Machine-learning estimates, not calculations

{"compound": "NbGe2(0001) on rhombohedral Al2O3(0001)", "method": "ML-r2SCAN+rVV10", "remark": "this method failed a lab check: work of separation", "interfacial work of separation [J/m2]": 1.44}
{"compound": "TiB(001) on AgInSe2(103)", "method": "ML-r2SCAN+rVV10", "remark": "this method failed a lab check: work of separation", "interfacial work of separation [J/m2]": 2.48}